According to ML-hybrid DFT (HSE06), Pt3PdBi4RaBa (P-4m2) has a predicted band gap of 0.0 eV.
At the ML-hybrid DFT (HSE06) level, Zr2Sc4YCsN8 (P63/mmc) shows a predicted band gap of 1.4 eV.
According to ML-hybrid DFT (HSE06), SnAc2At2 (R-3m) has a predicted band gap of 0.7 eV.
According to ML-hybrid DFT (HSE06), Tl2Mn3KH3Se3 (Cmcm) has a predicted band gap of 2.3 eV.
According to ML-hybrid DFT (HSE06), InScNa4Br6F2 (Cm) has a predicted band gap of 3.8 eV.
At the ML-hybrid DFT (HSE06) level, Sn3ZnBaAs4 (P-1) shows a predicted band gap of 0.7 eV.
According to ML-GW (G0W0@r2SCAN), Cd3P2Se8 (P-4n2) has a predicted band gap of 2.8 eV.
At the ML-hybrid DFT (HSE06) level, Pb4(CO3)I6·H2O (P21/m) shows a predicted band gap of 3.0 eV.